Surrogate-model predictions

[estimated r2SCAN+rVV10] Cr5B3(112) grown on Mo2GaC(0001): work of separation (WoS) = 5.59 J m⁻²
[estimated r2SCAN+rVV10] Cd(0001) on LaGaO3(010) (orthorhombic perovskite structure) (remark: this method failed a lab check: a work of adhesion's change between two substrates): interfacial cleavage energy = 1.26 J m⁻²
[estimated r2SCAN+rVV10] zirconium pentatelluride (010) grown on samarium oxysulfide (0001) (remark: this method failed a lab check: work of separation): work of separation (WoS) = 0.29 J m⁻²
[estimated r2SCAN+rVV10] P6/mmm ScB2(0001) on P42/mnm NiF2(100) (remark: this method failed a lab check: work of separation): work of separation (WoS) = 1.61 J m⁻²
[estimated r2SCAN+rVV10] BaAg5(11-21) grown on zinc oxide (10-10) (remark: this method failed a lab check: work of separation): work of separation (WoS) = 1.4 J m⁻²
[estimated r2SCAN+rVV10] Fm-3m PrH2(111) on P63/mmc CaIn2P2(0001) (remark: this method failed a lab check: work of separation): work of separation (WoS) = 1.9 J m⁻²
[estimated r2SCAN+rVV10] ruthenium diarsenide (001) grown on BaPdS2(110): work of separation (WoS) = 1.19 J m⁻²
[estimated r2SCAN+rVV10] C2/c Pd5B2(100) on P42/mnm SnO2(101) (remark: this method failed a lab check: work of separation): work of separation (WoS) = 3.11 J m⁻²
[estimated r2SCAN+rVV10] P4/mmm MnPt(101) on R-3m RbNdSe2(10-14) (remark: this method failed a lab check: work of separation): work of separation (WoS) = 1.11 J m⁻²
[estimated r2SCAN+rVV10] LaCd(100) grown on hexagonal cobalt(10-10): work of separation (WoS) = 3.55 J m⁻²
[estimated r2SCAN+rVV10] Ru7B3(0001) grown on indium germanate (010) (remark: this method failed a lab check: work of separation): work of separation (WoS) = 2.52 J m⁻²
[estimated r2SCAN+rVV10] Pa-3 MgTe2(110) on Fm-3m SrF2(110): work of separation (WoS) = 0.49 J m⁻²
[estimated r2SCAN+rVV10] V3S(101) grown on dimolybdenum carbide (010): work of separation (WoS) = 4.92 J m⁻²
[estimated r2SCAN+rVV10] fcc cobalt(111) grown on cesium(111): work of separation (WoS) = 0.89 J m⁻²
[estimated r2SCAN+rVV10] Pm-3m ThRh3(110) on Fm-3m BaO(100) (remark: this method failed a lab check: work of separation): work of separation (WoS) = 1.69 J m⁻²
[estimated r2SCAN+rVV10] Ag3PSe4(110) grown on AgCd2GaS4(110): work of separation (WoS) = 0.58 J m⁻²
[estimated r2SCAN+rVV10] Mo-terminated A15-structured trimolybdenum silicide (001) with a niobium(110) overlayer (remark: this method has passed no lab check, and failed one on pairs that react): interfacial cleavage energy = 4.31 J m⁻²
[estimated r2SCAN+rVV10] scandium antimonide (100) grown on PtSn(10-10): work of separation (WoS) = 1.03 J m⁻²
[estimated r2SCAN+rVV10] I4/mcm TiSb2(110) on P41212 TeO2(101) (remark: this method failed a lab check: work of separation): work of separation (WoS) = 1.51 J m⁻²
[estimated r2SCAN+rVV10] P4/mmm NbIr(101) on Pm-3n Nb3Sn(111): work of separation (WoS) = 4.03 J m⁻²
[estimated r2SCAN+rVV10] Fm-3m Ir(100) on Pm-3m YMg(100): work of separation (WoS) = 4.92 J m⁻²
[estimated r2SCAN+rVV10] gallium antimonide (110) grown on zinc rhodium oxide (110): work of separation (WoS) = 2.12 J m⁻²
[estimated r2SCAN+rVV10] tantalum digermanide (10-10) grown on Ca4As2O(103) (remark: this method failed a lab check: work of separation): work of separation (WoS) = 1.68 J m⁻²
[estimated r2SCAN+rVV10] zirconium diboride (11-20) grown on NbIr(100): work of separation (WoS) = 4.91 J m⁻²